A fitted model's guesses.

According to ML-r2SCAN+rVV10 with HSE06 band edges, a silver(001)/zinc gallate (001) stack has a ΦBn of 1.02 eV.
According to ML-r2SCAN, HfCo3IrRu (P31m) has a compression modulus of 217 GPa.
According to ML-r2SCAN, IrZr2 (#12) has a plasma energy ħω_p of 3.55 eV.
According to ML-r2SCAN, Co2Zr3Ge2Si (#63) has a compression modulus of 154 GPa.
At the ML-r2SCAN level, AgCu2La (#166) shows an estimated band gap of 0.00 eV.
At the ML-r2SCAN+rVV10 with HSE06 band edges level, titanium carbide (100) on top of cadmium germanium arsenide (101) (remark: this method failed a lab check) shows a ΦBn of 0.16 eV.
At the ML-r2SCAN+rVV10 with HSE06 band edges level, the barium sulfide (100)/barium zincate (10-10) heterojunction, fit 4 shows a valence band offset (BaS relative to BaZnO2) of 0.68 eV.
According to ML-PBEsol, WFe2Si (#216) has an electron-phonon resistivity at 300 K of 49 μΩ cm.